Machine-learning estimates, not calculations

At the ML-predicted r2SCAN+rVV10 level, a film of I4/mmm MoSi2 (110) on F-43m GaSb (111)A (remark: this method failed a lab check: work of separation) shows a W_sep of 1.63 J/m2.
According to ML-predicted r2SCAN+rVV10, P4/mmm CoPt(101) on Pm-3n V3Si(100) has a W_sep of 4.67 J/m2.
At the ML-predicted r2SCAN+rVV10 level, P63/mmc Dy(0001) on Pnma SnSe(100) (remark: this method failed a lab check: work of separation) shows a W_sep of 1.95 J/m2.
At the ML-predicted r2SCAN+rVV10 level, a film of P2_13 PtAl (110) on P-3m1 ZrSe2 (0001) (remark: this method failed a lab check: work of separation) shows a W_sep of 0.87 J/m2.
At the ML-predicted r2SCAN+rVV10 level, P63/mcm Hf5Si3(0001) on C2/m TaAs2(20-1) shows a W_sep of 2.97 J/m2.
At the ML-predicted r2SCAN+rVV10 level, Pt3Sn (111) on top of TiO2-terminated BaTiO3 (001) (remark: this method failed a lab check: a work of adhesion's change between two substrates) shows a W_sep of 1.1 J/m2.
According to ML-predicted r2SCAN+rVV10, a film of P6_3/mmc Ru (0001) on Pm-3m ThRh3 (110) has a W_sep of 4.43 J/m2.
At the ML-predicted r2SCAN+rVV10 level, a film of Fm-3m HoS (100) on Im-3m Na (100) shows a W_sep of 0.54 J/m2.
According to ML-predicted r2SCAN+rVV10, I-42d CdSnAs2(101) on P42/mnm Bi2MgO6(101) has a W_sep of 1.82 J/m2.
At the ML-predicted r2SCAN+rVV10 level, a film of P6_3/mcm Sc5Ge3 (0001) on R3m Sb2TeSe2 (0001) (remark: this method failed a lab check: work of separation) shows a W_sep of 2.01 J/m2.
At the ML-predicted r2SCAN+rVV10 level, a film of Fm-3m Ag (110) on I-42d CuAlTe2 (110) (remark: this method failed a lab check: work of separation) shows a W_sep of 0.95 J/m2.
At the ML-predicted r2SCAN+rVV10 level, a film of Fm-3m Al (100) on Pmmn Ag3Sn (100) shows a W_sep of 1.8 J/m2.